Estimated by a model fitted to DFT

estimated HSE06 predicts that Fe at the Ga position complexed with a vanadium interstitial defect in β-Ga2O3 (remark: shallow levels aren't counted) has a transition level above valence band (+1/0) of 3.57 eV.
estimated HSE06 predicts that S on O's site next to interstitial Cr in HfZrO4 [Pc] (an ordered alloy) has a binding energy (positive if they attract) (S_O(+2) + Cr_i(+3) → S_O–Cr_i(+5)) of -0.47 eV.